Neural-network predictions for possibly hypothetical materials (not first-principles results)

At the ML-DFT-r2SCAN level, Sr₂HfPd₃S₄ [P-4m2, #115] shows an optical absorption per unit volume of a small spherical particle in water between 400 and 700 nm of 12.2 μm²/μm³.
According to ML-DFT-r2SCAN, BaTi₄InN₂ [P-6m2, #187] has an optical absorption per unit volume of a small spherical particle in water between 400 and 700 nm of 18.5 μm²/μm³.
According to ML-DFT-r2SCAN, TiTa₆Nb₂ [P-3m1, #164] has an optical absorption per unit volume of a small spherical particle in water between 400 and 700 nm of 18.3 μm²/μm³.
At the ML-r²SCAN+rVV10 level, InHf₃S₆ [P-31m, #162] shows an optical absorption per unit volume of a small spherical particle in water between 400 and 700 nm of 6.10 μm²/μm³.